# A fitted model's guesses (not simulated directly)

With ML-r2SCAN with HSE06's shift, we obtain for amorphous Hf90Al10 oxynitride with 5% N (remark: a learned potential made the glass; this method failed a lab check) a predicted Tauc band gap of 4.73 eV.
Calculations on an a-Sc0.6B0.4O1.5/4H-SiC gate stack with ML-r2SCAN with hybrid band edges (remark: a learned potential made the glass; this method failed a lab check) yield a CBO (Sc0.6B0.4O1.5 relative to 4H-SiC) of 1.34 eV.
Calculations on amorphous Si60Hf23Mg11B6 oxide with ML-r2SCAN (remark: a learned potential made the glass) yield a low-frequency dielectric constant of 6.72.
With ML-r2SCAN+rVV10, we obtain for KTlIn2Te4 (I422) an electron effective mass of 0.34 m₀.
With ML-r2SCAN with HSE06 band edges, we obtain for the ZnO (10-10)/HfOs interface (remark: this method failed a lab check) an n-type Schottky barrier of -0.23 eV.
Calculations on an Ag substitutional on Bi in bismuth(III) oxide (P-421c) (under the most favorable growth conditions for the defect) with ML-r2SCAN with HSE06 band edges (remark: further charges may be stable) yield a formation energy (EF = Eg/2) of 1.57 eV.
With ML-r2SCAN+rVV10 with HSE06 band edges, we obtain for monolayer GaS on PdTe2 (remark: this method failed a lab check) an n-type Schottky barrier of 1.12 eV.
With ML-PBEsol, we obtain for Hf10C8ICl3 (P-3m1) a shear modulus of elasticity of 50 GPa.
Calculations on the GaN (0001)/ScNiGa2 interface with ML-r2SCAN with HSE06 band edges (remark: this method failed a lab check) yield an n-type Schottky barrier of 0.95 eV.
With ML-r2SCAN+rVV10, we obtain for L10 NbIr (101) deposited on cubic C (111) (remark: this method failed a lab check) an interfacial work of separation of 6.02 J/m2.
Calculations on a Mo substitutional on O in Cu2WO4 (P-1) with ML-HSE06 (remark: further charges may be stable) yield a (-/0) CTL above the VBM of 1.25 eV.
Calculations on zinc-blende ZnTe (110) deposited on cubic TiN (100) with ML-r2SCAN+rVV10 (remark: this method failed a lab check) yield an interfacial work of separation of 0.55 J/m2.
With ML-r2SCAN+rVV10, we obtain for the (210) surface of Ru3Ge (P4/mmm) a surface energy of 2.48 J/m2.
Calculations on CsGe2SiP3 (P42/mnm) (temperature: 300) with ML-r2SCAN+rVV10 yield an isotopically pure average lattice thermal conductivity at room temperature (r2SCAN, BTE) of 1.90 W m⁻¹ K⁻¹.
With ML-r2SCAN+rVV10 with HSE06 band edges, we obtain for the orthorhombic AgCu2PS4 (010)/monoclinic ScTaO4 (010) interface an Ev(AgCu2PS4) - Ev(ScTaO4) of 2.38 eV.
Calculations on the (1 0 0) surface of Na2PdGeSe4 (I4/mcm) with ML-r2SCAN yield a surface energy of 0.20 J/m2.